Rough figures, taken from calculations and perturbed at random.

According to approximate r²SCAN+rVV10 with HSE06 band edges, the conduction offset (film less substrate) for the calcium manganite (010)/praseodymium nitride (100) interface (remark: 4f levels left out) equals 0.1 eV.
For reference, the approximate HSE06 + SOC electron barrier from the first layer into the second for the interface of Ga0.1875In0.8125As with In0.375Ga0.625As0.6875Sb0.3125 on InP(001) is 0.4 eV.
Checked the approximate r²SCAN segregation energy (from the interior of Si0.75Ge0.25) for Mg in place of Ge or Si at the interface of Si on Si0.75Ge0.25(001) (1.66×10¹⁴ per cm²) (remark: the alloy is an ordered stand-in) and got about -0.02 eV.
In the case of S in place of Ge or Si at the interface of Si0.5Ge0.5 on Si(110) (1.19×10¹⁴ per cm²) (remark: the alloy is an ordered stand-in), the energy relative to the main interface site (in place of Si, in the interior of Si0.5Ge0.5) from approximate r²SCAN is about 0.1 eV.
Approximate r²SCAN+rVV10 with HSE06 band edges puts the electron barrier for bismuth(0001) on tin telluride (111) (remark: this method failed a lab check: a barrier's change between two metals on one substrate) at 0.3 eV.
Density functional theory with approximate HSE puts the top of the highest hop in which the guest moves for vacancy-mediated Be diffusion on the Al sublattice in cubic AlAs (F-43m, cubic, zinc-blende, charge state -4) (remark: The guest and the vacancy have formal charges of one sign, so they may repel, and be kept together only by the definition) at 2.2 eV.
Note that the approximate HSE binding energy (positive if they attract) (between neutral defects) for a vacancy of In next to a vacancy of P in zinc-blende InP (F-43m) (remark: v_In(0) can rearrange into a lower defect; the host may rearrange around v_In(0); v_In can rearrange into a lower defect) is about 2.93 eV.
We consider Sn in place of Al or Ga at the interface of AlN on GaN(0001) (2.85×10¹⁴ per cm²), for which the approximate r²SCAN segregation energy (from the interior of AlN) is about -0.26 eV.
In the case of hydrogen in nickel at 550 K, the free energy of segregation to grain boundaries from approximate r²SCAN is about -0.37 eV.
